Estimates for ideal, clean interfaces

Pm-3m NdHg(110) on Pnma LaCrO3(100) by ML-r2SCAN+rVV10 (remark: this method failed a lab check: work of separation) => work of separation 2.17 J/m²
Ti-terminated TiB2(0001) (aluminium diboride type) covered by Ca(001) by ML-r2SCAN+rVV10 (remark: this method has passed no lab check, and failed one on pairs that react) => work of separation 2.05 J/m²
P6/mmm BaAg5(0001) on Pm-3n V3Sb(111) by ML-r2SCAN+rVV10 => work of separation 2.27 J/m²
film of cubic ZrIr3(100) on orthorhombic ZnAs(010) by ML-r2SCAN+rVV10 (remark: this method failed a lab check: work of separation) => work of separation 2.8 J/m²